ML-r2SCAN predicts that CoNi8In2S2 in I-4m2 has a K/G of 2.6.